These calculated values have been blurred a little, so none is exact.

Checked the approximate r2SCAN+rVV10 with HSE06 band edges CBO (film − the substrate) for BaCu2S2(001) [Pnma] covered by Y2SiO5(11-1) [C2/c] and got about 0.75 eV.
If approximate r2SCAN+rVV10 with HSE06 band edges is used for a vertical InSe/PdSe2 heterostructure of monolayers (remark: this method failed a lab check: barrier for holes), the resulting VBO (bottom layer − the top layer) is about -0.18 eV.
With the approximate r2SCAN functional, the upper limit on E_mig for 3D diffusion for V_Hf-mediated Sc_Hf diffusion in monoclinic hafnium oxide (charge state -5) (remark: The guest and the vacancy have formal charges of one sign, so they may repel, and be kept together only by the definition) works out to about 4.05 eV.
The approximate r2SCAN (Ansatz, unrelaxed) result for the change in electron barrier height (ΔΦB,n) of Se substituting for Si in plane 2 (site 1, 4 Si neighbors) at the a-Ti0.50Si0.50/Si interface, sample 19 is about -0.32 eV.
Approximate HSE06 puts the transition level ε(0/+) measured from the VBM for a Sc substitutional on Hf in monoclinic hafnium oxide (P21/c) (remark: the host may rearrange around Sc_Hf(+1)) at about -0.31 eV.
Evaluating the EF − Ev at the interface for an Ir3Si(001) [I4/mcm]/CdSe(11-20) [P63mc] Schottky contact (remark: this method failed a lab check: a barrier's change between two metals on one substrate) with approximate r2SCAN+rVV10 with HSE06 band edges gives 1.97 eV.
Approximate r2SCAN+rVV10 with HSE06 band edges predicts the EF − Ev at the interface for a LuIr2(100) [Fd-3m]/4H SiC(11-20) Schottky contact (remark: this method failed a lab check: a barrier's change between two metals on one substrate) to be 1.85 eV.
As for a vacancy of N next to a vacancy of Si in Si2N2O (Cmc21) (remark: v_N–v_Si(-1) can rearrange into a lower defect; v_N–v_Si(-2) can rearrange into a lower defect; v_N–v_Si can rearrange into a lower defect), the transition level ε(2-/-) measured from the VBM with approximate PBE0 comes out at 3.0 eV.
We consider the As-doped a-Ti0.50Si0.50/Si contact (wide-cell sample 1, dopant on Si site 8 in plane 5, with 4 Si neighbors), for which the approximate r2SCAN (Ansatz, on VASP's structure) change in electron barrier height (ΔΦB,n) is about -0.4 eV.
We report the approximate HSE06 metastable transition level ε(3-/2-) measured down from the CBM for a Ti–Ga defect pair (Ti_Al–Ga_Al) in α-alumina (R-3c) as -0.17 eV.
Approximate r2SCAN predicts the transition level ε(0/+) measured from the VBM for an O–C defect pair (O_N–C_N) in boron nitride (F-43m) to be -0.1 eV.
Going by approximate HSE06 + spin-orbit coupling, the VBO (first layer − the second layer) for In0.4375Al0.5Ga0.0625P/AlP0.375As0.625 on a (110) GaAs substrate should be -0.39 eV.
Density functional theory with approximate dielectric-dependent hybrid + spin-orbit coupling puts the CBO (second layer − the first layer) for β-Ga2O3/β-Al0.75In0.25GaO3 on β-Al0.5In0.25Ga1.25O3(001) at 0.48 eV.
Entry for an As–As defect pair (As_Si–As_Si) in zinc-blende Si0.5Ge0.5 (F-43m, alloy in an ordered configuration) (remark: As_Si–As_Si(+2) can rearrange into a lower defect; As_Si–As_Si can rearrange into a lower defect): approximate r2SCAN association energy for As_Si⁺ + As_Si⁺ -> (As_Si–As_Si)²⁺ (energy cost of separating the pair) = about -0.76 eV.
The approximate PBE0 prediction for the transition level ε(4-/2-) measured from the VBM of a Mg–Ca defect pair (Mg_Hf–Ca_Hf) in monoclinic hafnium oxide (P21/c) (remark: the host may rearrange around Ca_Hf–Mg_Hf(-2); Ca_Hf–Mg_Hf(-4) may not be converged) is about 2.33 eV.
